Surrogate-model predictions

Os(0001) coating on V-terminated V3Si(001) (A15 structure) by estimated r2SCAN+rVV10 (remark: this method has passed no lab check, and failed one on pairs that react) → interfacial work of separation 5.12 J m⁻²